S2 Sr1 Zn1 (#115), neutral S vacancy defect (VS), S-rich
functional: ML-r2SCAN+rVV10
defect formation energy: 3.55 eV